# Estimates from a network trained on simulations for real and hypothetical materials

orthorhombic BaRh2O4 (space group No. 62) was studied in ML-HSE06, where its ε_inf equals 6.5.
trigonal Mn23B3C3 (space group No. 162) was studied in ML-r2SCAN, where its plasma frequency equals 1.2 eV.